Learned estimates of DFT results for real and hypothetical materials (not calculations).

When BaGeSe2 (space group Pm) is calculated with ML-HSE06 with spin-orbit coupling, the estimated band-gap energy is 1.25 eV.

We ran ML-DFT (r2SCAN) on RbNa2PuO5 (space group Immm) and found that its conduction-band effective mass is 4.8 m_0.

When Ca5In2S8 (space group Cm) is calculated with ML-DFT (r2SCAN), the compression modulus is 45.5 GPa.

We ran ML-DFT (r2SCAN) on the (100) surface of ScO (space group R-3m) and found that its E_surf is 1.06 J/m2.

When NdRh3B2 (space group P6/mmm) is calculated with ML-DFT (PBEsol), the enthalpy of formation is -0.70 eV/atom.

We ran ML-DFT (r2SCAN) on ZrO2 with a largely disordered AlMo metal gate (remark: a learned potential made the glass) and found that its unrelaxed W_ad is 2.74 J/m2.

When Mn3VCl8 (space group R-3m) is calculated with ML-r²SCAN+U+rVV10, the m_h* is 11.3 m_0.

We ran ML-hybrid DFT (HSE06) on Na2SeS (space group Cmcm) and found that its estimated band-gap energy is 1.52 eV.

When Cs2K12Se7 (space group Cmc21) (temperature: 300) is calculated with ML-DFT (r2SCAN), the κ_L (avg., isotopically pure, 300 K, r2SCAN-BTE) is 0.59 W m⁻¹ K⁻¹.

When a (112)-oriented surface of KSn4GeS4 (space group P-1) is calculated with ML-DFT (r2SCAN), the E_surf is 0.22 J/m2.

We ran ML-DFT (r2SCAN) on crystalline Zr3TiC4 on amorphous Al2O3 (remark: a learned potential made the glass) and found that its unrelaxed W_ad is 1.91 J/m2.

When Im-3 IrP3(100) on Fd-3m Ge(110), fit 2 is calculated with ML-r²SCAN+rVV10 with HSE06 band edges, the valence band offset (IrP3 relative to Ge) is 0.51 eV.

We ran ML-r²SCAN+rVV10 on Immm RbO(001) on Immm Rb2PtS2(011) (remark: this method failed a lab check) and found that its work of separation is 0.41 J/m2.

When non-crystalline zirconium yttrium oxide (Y/(Zr+Y) = 0.35) is calculated with ML-r²SCAN+rVV10 (remark: a learned potential made the glass), the density ρ is 5.41 g/cm3.

We ran ML-r²SCAN, quasi-harmonic to first order on Zn2SiO4-II and found that its r2SCAN-calculated average linear thermal expansivity at room temperature is 2.0 ×10⁻⁶ K⁻¹.

We ran ML-r²SCAN+rVV10 on a (21-30)-oriented surface of Na6MnTe4 (space group P63mc) (from the bulk band edges) and found that its E_vac − E_VBM is 3.89 eV.

We ran ML-r²SCAN+rVV10 on Ge3Se2S4 (space group Fdd2) and found that its estimated band-gap energy is 2.29 eV.

We ran ML-r²SCAN+rVV10 on the single-layer PtS2/Zn(10-10) interface and found that its work per unit area to rigidly separate the interface is 0.51 J/m2.

When La4U3Mn2Tc6 (space group P-3) is calculated with ML-r²SCAN+rVV10, the enthalpy of formation is -0.07 eV/atom.

When the (10-14) surface of SrY2Al9 (space group R-3m) is calculated with ML-DFT (r2SCAN), the E_surf is 1.05 J/m2.

We ran ML-r²SCAN+rVV10 with HSE06 band edges on cubic CdS(111)A contacted by W(100) (Im-3m) (remark: this method failed a lab check) and found that its electron Schottky barrier is 0.18 eV.

When Sb2PdRh5Se9 (space group P63/mmc) is calculated with ML-DFT (r2SCAN) (remark: without LO-TO splitting), the maximum zone-center phonon frequency (no LO-TO splitting) is 253 cm-1.

We ran ML-DFT (r2SCAN) on a (110)-oriented surface of CoRuGaSi (space group F-43m) and found that its E_vac − E_F is 4.91 eV.

When Rb2InAgHO3F (space group I-4) is calculated with ML-DFT (r2SCAN), the static relative permittivity is 8.7.